Values estimated by a neural network for possibly hypothetical materials (not simulated directly):

We ran ML-r²SCAN+rVV10 on a-Hf<sub>0.68</sub>Bi<sub>0.17</sub>Ta<sub>0.15</sub>O<sub>1.99</sub> (remark: a learned potential made the glass) and found that its Young's modulus is 119 GPa. When a-Sb<sub>0.4</sub>Te<sub>0.37</sub>W<sub>0.23</sub> is calculated with ML-r²SCAN+rVV10 (remark: a learned potential made the glass), the Young's modulus is 36.7 GPa.